# Output of a DFT surrogate (not simulated directly)

Calculations on SrNiP2O7 (space group No. 2) with ML-r2SCAN+U yield a mh of 15.0 m_e.
Calculations on Ti3O7 (space group C2/c) with ML-r²SCAN yield a heat of formation of -2.88 eV/atom.
With ML-r²SCAN, we obtain for Zr in contact with a-Al2O3, interfacial oxygen 2 nm⁻² (remark: a learned potential made the glass; this method failed a lab check) an effective work function (EWF) of 3.66 eV.
With ML-r2SCAN+rVV10 with HSE06 band edges, we obtain for hexagonal WSe2 (0001) with a monoclinic YTaO4 (010) overlayer a valence band lineup (film measured from the substrate) of -3.54 eV.
Calculations on Ba3HgN2F2 (space group P1) with ML-r²SCAN yield a B0 of 46.8 GPa.
With ML-r²SCAN, we obtain for Y2CoNi5 (space group No. 160) a heat of formation of -0.25 eV/atom.
Calculations on CuScOS (space group No. 17) with ML-r2SCAN+rVV10 (remark: without LO-TO splitting) yield an ω_max(Γ) of 591 cm-1.
Calculations on RhSi4P4 (space group P1) with ML-r2SCAN, quasi-harmonic to first order yield a direction-averaged linear expansion coefficient αL(300 K) computed with the r2SCAN functional of 6.0 ppm/K.
Calculations on trigonal Sb2Te (0001) on a cubic ZnS (110) substrate with ML-r2SCAN+rVV10 with HSE06 band edges (remark: this method failed a lab check) yield an n-SBH of 1.51 eV.
With ML-r²SCAN, we obtain for Ni3Ge on BP(001) an interface energy E_int of 1.16 J m-2.
Calculations on strontium dibromide (space group No. 156) with ML-HSE06 yield an optical dielectric constant of 2.96.
With ML-r²SCAN, we obtain for Zr9Ni5Au8 (space group No. 71) a plasma frequency ωp of 2.62 eV.
Calculations on Zr in Al at 700 K with ML-r²SCAN yield a grain boundary segregation free energy of -0.43 eV.
With ML-r2SCAN+rVV10, we obtain for KSrAlCl6 (space group No. 163) a mh of 11.8 m_e.
Calculations on Ga4Se3S (space group P63mc) with ML-HSE06 yield an estimated Eg of 1.91 eV.
With ML-r2SCAN+rVV10, we obtain for W(110) on Hf-ended HfB2(0001) (aluminium diboride structure) (remark: this method failed a lab check) a W_sep of 5.41 J m-2.